Surrogate-model predictions

We ran ML-r²SCAN+rVV10 on tetragonal TaTe₄(100)/cubic KBr(100) (remark: this method failed a lab check: work of separation) and found that its work of interfacial separation is 0.2 J/m².
We ran ML-r²SCAN+rVV10 on orthorhombic PdSe₂(001)/cubic ZnSe(110) and found that its work of interfacial separation is 0.3 J/m².